Surrogate-model predictions

Calculations on a NiAs(10-11)/V(110) stack with ML-predicted r2SCAN+rVV10 yield a work of separation (WoS) of 4.1 J/m^2.

Calculations on P42/mnm V8N(110) on C2/m Ga4GeO8(001) with ML-predicted r2SCAN+rVV10 (remark: this method failed a lab check: work of separation) yield a work of separation (WoS) of 3.6 J/m^2.

With ML-predicted r2SCAN+rVV10, we obtain for a Zr3Te(110)/Sc5Si3(10-10) stack a work of separation (WoS) of 3.3 J/m^2.

Calculations on a MoP(0001)/Te4O9(0001) stack with ML-predicted r2SCAN+rVV10 (remark: this method failed a lab check: work of separation) yield a work of separation (WoS) of 2.4 J/m^2.

With ML-predicted r2SCAN+rVV10, we obtain for a Ta2N(11-2-1)/NdPt2(111) stack a work of separation (WoS) of 3.4 J/m^2.

With ML-predicted r2SCAN+rVV10, we obtain for a Ru(0001)/HgF2(100) stack (remark: this method failed a lab check: work of separation) a work of separation (WoS) of 2.2 J/m^2.

With ML-predicted r2SCAN+rVV10, we obtain for Pm-3m BaMoO3(110) on Pm-3m NbRh3(100) a work of separation (WoS) of 2.2 J/m^2.

Calculations on a Ta2N(0001)/GaGeTe(0001) stack with ML-predicted r2SCAN+rVV10 (remark: this method failed a lab check: work of separation) yield a work of separation (WoS) of 1.4 J/m^2.